At the ML-HSE06 hybrid DFT level, Cu2 Pa1 Rb1 S4 (C2/m) shows an electronic permittivity of 5.66.
At the ML-r²SCAN and r²SCAN+rVV10 level, C10H8BCl2N2 (P-1) shows an electronic permittivity of 3.47.
According to ML-HSE06 hybrid DFT, Hf1 O8 Si2 Th1 (I4̄m2) has an electronic permittivity of 3.47.
According to ML-r2SCAN meta-GGA, ordered Mg₀.₄Hg₀.₂Zn₀.₄Se (P1) has an electronic permittivity by r2SCAN of 5.92.
At the ML-r2SCAN meta-GGA level, K1 O8 P2 Sb1 (R3̄) shows an electronic permittivity of 2.65.
At the ML-r2SCAN meta-GGA level, Cu3 Dy3 Sb4 (I4̄3d) shows an electronic permittivity by r2SCAN of 23.4.
At the ML-HSE06 hybrid DFT level, Cr3 Rb1 S6 Tl2 (P1) shows an electronic permittivity of 7.05.
According to ML-r2SCAN meta-GGA, Hf2TiPbO8 (I-4) has an electronic permittivity of 5.73.
At the ML-HSE06 hybrid DFT level, Ca2 Cd1 O6 W1 (P4₂/mbc) shows an electronic permittivity of 4.05.
According to ML-HSE06 hybrid DFT, ZnAl2Ge2O8 (P21) has an electronic permittivity of 2.75.
At the ML-r2SCAN meta-GGA level, As3 Be2 Li2 Nb1 O12 (P1̄) shows an electronic permittivity by r2SCAN of 3.29.
At the ML-r²SCAN+U and HSE06 level, O24 Sc6 W5 (R3̄) shows an electronic permittivity of 4.45.